Rb₂GeO₂S in C2/c by ML-r²SCAN -> mean electron mass 0.42 m_e
Al₁₁ZnLaO₁₉ in P6₃mc, (101̄0) surface by an ML model of the study of adsorption in HSE06+D4 (starting from r2SCAN's structures) -> adsorption energy of OH by HSE06+D4 0.01 eV